ML-r2SCAN gives Cs2Rb2Lu10O3 (I4/mmm) a compression modulus of 20.7 GPa.
ML-r2SCAN gives ScPaGe2O8 (C2, no. 5) a compression modulus of 147 GPa.
ML-r2SCAN+rVV10 gives PtS (R-3m, no. 166) a compression modulus of 80 GPa.
ML-r2SCAN+U predicts that NiAl4O7 (F-43m, no. 216) has a compression modulus of 199 GPa.